Estimates for ideal, clean interfaces

Fm-3m Al(111) on P3221 SiO2(10-11); ML-predicted r2SCAN+rVV10 (remark: this method failed a lab check: work of separation); interfacial work of separation 2.07 J/m2
P63/mmc MnSb(10-10) on Immm V3B4(110); ML-predicted r2SCAN+rVV10; interfacial work of separation 2.58 J/m2
HfRu(111) (Pm-3m) on CdF2(111) (Fm-3m); ML-predicted r2SCAN+rVV10 (remark: this method failed a lab check: work of separation); interfacial work of separation 1.81 J/m2
Fe(110) (Im-3m) on Nb6C5(11-1) (C2/m); ML-predicted r2SCAN+rVV10; interfacial work of separation 3.73 J/m2
I4/mcm Nb5Si3(110) on P-3m1 AgScSe2(10-12); ML-predicted r2SCAN+rVV10 (remark: this method failed a lab check: work of separation); interfacial work of separation 2.34 J/m2
Ag(100) (Fm-3m) on LaMg(110) (Pm-3m); ML-predicted r2SCAN+rVV10; interfacial work of separation 2.03 J/m2
TiO2(101) (I4_1/amd) on ScAlN2(100) (Pmc2_1) [wurtzite (11-20)]; ML-predicted r2SCAN+rVV10; interfacial work of separation 1.67 J/m2
Tm(0001) (P6_3/mmc) on HfB2(10-11) (P6/mmm); ML-predicted r2SCAN+rVV10; interfacial work of separation 3.45 J/m2
Sr2NBr(10-14) (R-3m) on K2Te(110) (Fm-3m); ML-predicted r2SCAN+rVV10; interfacial work of separation 0.38 J/m2
Pm-3m YbHg(100) on R-3m PtCoO2(01-12); ML-predicted r2SCAN+rVV10; interfacial work of separation 3.04 J/m2
Cu(111)–Mg-terminated KMgF3(001) interface; ML-predicted r2SCAN+rVV10 (remark: this method failed a lab check: a work of adhesion's change between two substrates); interfacial work of separation 0.47 J/m2
Ni(111)–WB(110) interface; ML-predicted r2SCAN+rVV10 (remark: this method has passed no lab check, and failed one on pairs that react); interfacial work of separation 4.32 J/m2
R-3 BiI3(0001) on P63/mmc GaSe(0001); ML-predicted r2SCAN+rVV10; interfacial work of separation 0.2 J/m2
Nb3Ge(111) (Pm-3n) on Ti5Se4(100) (I4/m); ML-predicted r2SCAN+rVV10; interfacial work of separation 1.61 J/m2
V8N(100) (P4_2/mnm) on Nb3Ge(110) (Pm-3n); ML-predicted r2SCAN+rVV10; interfacial work of separation 4.9 J/m2
HoTl(110) (Pm-3m) on BP(110) (F-43m); ML-predicted r2SCAN+rVV10 (remark: this method failed a lab check: work of separation); interfacial work of separation 2.15 J/m2
Pnma Nb2C(100) on P63/mmc Pt2B(0001); ML-predicted r2SCAN+rVV10; interfacial work of separation 3.84 J/m2
CoSi2(111) (Fm-3m) on Ag2MoO4(111) (Fd-3m); ML-predicted r2SCAN+rVV10 (remark: this method failed a lab check: work of separation); interfacial work of separation 1.49 J/m2
ZrS(001) (P4/nmm) on Mo3Te4(10-11) (R-3); ML-predicted r2SCAN+rVV10; interfacial work of separation 0.7 J/m2
TaB(010) (Cmcm) on Mo3Te4(10-11) (R-3); ML-predicted r2SCAN+rVV10; interfacial work of separation 2.8 J/m2
SnO(001) (P4/nmm) on SrTiN2(001) (P4/nmm); ML-predicted r2SCAN+rVV10; interfacial work of separation 0.52 J/m2
Fe2B(101) (I4/mcm) on Mo2B(211) (I4/mcm); ML-predicted r2SCAN+rVV10; interfacial work of separation 4.64 J/m2
Nb4O5(201) (P4_2/nmc) on LaH2(111) (Fm-3m); ML-predicted r2SCAN+rVV10; interfacial work of separation 2 J/m2
SrTl(100) (Pm-3m) on Co2FeAl(100) (Fm-3m); ML-predicted r2SCAN+rVV10; interfacial work of separation 3.04 J/m2